Machine-learning estimates, not calculations

FeB(210) on NaInS2(10-14) | estimated r2SCAN+rVV10 (remark: this method failed a lab check: work of separation) | work of separation W_sep: 0.9 J m-2
P63/mmc Co(10-11) on Pbcn MgNb2O6(100) | estimated r2SCAN+rVV10 (remark: this method failed a lab check: work of separation) | work of separation W_sep: 0.7 J m-2
CaHBr(001) on Mg3Sb2(0001) | estimated r2SCAN+rVV10 | work of separation W_sep: 0.3 J m-2
Pm-3n Mo3Si(100) on P42/n Zr3Si(100) | estimated r2SCAN+rVV10 | work of separation W_sep: 4.1 J m-2
PtCoO2(0001) on YI3(0001) | estimated r2SCAN+rVV10 (remark: this method failed a lab check: work of separation) | work of separation W_sep: 1.3 J m-2
Ti3AlC2(0001) on TaRu(110) | estimated r2SCAN+rVV10 | work of separation W_sep: 5 J m-2
HfC(100) on Pt(111) | estimated r2SCAN+rVV10 | work of separation W_sep: 3.7 J m-2
AlAs(100) on Pr2O2S(01-11) | estimated r2SCAN+rVV10 | work of separation W_sep: 1 J m-2
Fm-3m Pb(100) on I4/mmm Pr2O2Te(101) | estimated r2SCAN+rVV10 (remark: this method failed a lab check: work of separation) | work of separation W_sep: 0.6 J m-2
CuSe2(010) on GaS(0001) | estimated r2SCAN+rVV10 (remark: this method failed a lab check: work of separation) | work of separation W_sep: 0.2 J m-2
CoAl(100) on NiB(111) | estimated r2SCAN+rVV10 | work of separation W_sep: 5.6 J m-2
Pb(110) on Cu2O(110) | estimated r2SCAN+rVV10 (remark: this method failed a lab check: work of separation) | work of separation W_sep: 1.5 J m-2